Task: estimate the ML-r2SCAN result for Pb<sub>4</sub>ZrTiO<sub>8</sub> [C2/m].
Answer: average electron effective mass 0.58 m_e

Q: What does ML-r2SCAN give for LiGaTi2O6 [P1]?
A: The average electron effective mass is 3.8 m_e.

Task: estimate the ML-r2SCAN result for Ag<sub>6</sub>Mo<sub>3</sub>O<sub>8</sub>(TeO<sub>3</sub>)<sub>4</sub> [C2/c].
Answer: average electron effective mass 6.9 m_e

Task: estimate the ML-r²SCAN, over all directions result for ScCuS2 [C2/c].
Answer: average electron effective mass 0.72 m_e

Q: What does ML-r2SCAN give for Sr<sub>2</sub>BiF<sub>8</sub> [P-1]?
A: The average electron effective mass is 2.77 m_e.

Q: What does ML-r2SCAN give for YZrTiAl<sub>2</sub>IrRu<sub>2</sub> [F-43m]?
A: The average electron effective mass is 0.70 m_e.

Q: What does ML-r²SCAN+rVV10 give for Ba<sub>2</sub>Ca<sub>2</sub>Bi<sub>2</sub>H<sub>12</sub>C<sub>10</sub>O<sub>7</sub> [P4/nmm]?
A: The average electron effective mass is 0.67 m_e.

Q: What does ML-r2SCAN give for NdGd(AsO<sub>4</sub>)<sub>2</sub> [I-4m2]?
A: The average electron effective mass is 0.52 m_e.

Q: What does ML-r²SCAN+rVV10 give for Ag2CdSiSe3S [Pc]?
A: The average electron effective mass is 0.178 m_e.

Q: What does ML-r²SCAN+rVV10 give for Ba<sub>14</sub>H<sub>8</sub>Se<sub>2</sub>O<sub>8</sub> [P-1]?
A: The average electron effective mass is 1.28 m_e.

Task: estimate the ML-r²SCAN+U result for Sr<sub>4</sub>Mn<sub>3</sub>O<sub>10</sub> [Cmce].
Answer: average electron effective mass 11.4 m_e

Q: What does ML-r²SCAN+rVV10 give for HfGeF<sub>6</sub> [P2/c]?
A: The average electron effective mass is 1.77 m_e.

Q: What does ML-r²SCAN+U give for Na<sub>3</sub>Mn<sub>2</sub>F<sub>7</sub> [I4/mmm]?
A: The average electron effective mass is 0.54 m_e.

Q: What does ML-r²SCAN+rVV10 give for BeCd2Se3 [Imm2]?
A: The average electron effective mass is 0.155 m_e.

Task: estimate the ML-r2SCAN result for yttrium tungstate [C2/c].
Answer: average electron effective mass 3.1 m_e

Q: What does ML-r2SCAN give for Ba<sub>2</sub>H<sub>2</sub>IF [P4mm]?
A: The average electron effective mass is 0.55 m_e.